Estimates, from a fitted model

For each compound: ML-estimated Debye temperature θ_D [K]; ML-estimated thermal conductivity [W/(m K)]; ML-estimated compression modulus [GPa]; ML-estimated nanoindentation hardness [GPa]
Y2Al3 400 14.5 76 5.2
Zr1.3Nb0.7MgC 420 22.4 113 5.4
CePPd3 220 2.76 115 4.36
YNiPd 280 21.5 123 5.9
NbAgSi (Pnma) 390 9.6 160 6.9
Pb0.4Sn0.6Se0.1Te0.9 190 1.14 41.5 0.474
CoRuInGe 350 14.8 175 5.7
Sr2CuTe0.32W0.68O6 (I4/m) 380 2.33 135 7.4
NaFeP 380 8.0 56 4.12
LaBi2 160 11.9 53 1.62
Ce2Mg3Sn3Sb8 220 1.33 54 2.43
NbCrTe2 210 2.48 58 2.85
ZrBi2 210 12.0 80 2.09
Rb3P3Lu2O12 (Pna21) 360 1.62 60 4.83
TaPt0.2Rh0.8Si (Pnma) 390 5.4 245 10.5
CuGe2 320 39.3 91 5.0
BaCa2Sb2 (P-3m1) 210 2.86 30.3 2.01
SrCu2P2 340 17.3 80 3.35
Tl7BiS5 120 0.434 24.7 0.62
CuH5C6S (P4_2/n) 280 2.56 14.6 2.20
Nb0.97Hf0.03 270 37.4 171 1.15
YBAs3 310 6.8 81 6.9
YReSi 310 7.4 136 8.9
Sc5PC 450 3.06 87 6.4
Fe1.5Ru1.5C 420 13.5 241 9.4
V4Ge2Te8 210 1.38 52 2.27
VCoAs 430 5.8 168 7.6
RuGaO4 570 9.1 202 11.2
KFeRe9As22 340 4.01 139 8.2
Ba2TiIrO6 (C2/m) 360 2.29 162 9.5
ZnMn2P2 (I4/mmm) 350 4.68 69 4.40
SiBi2 140 11.4 38.7 1.33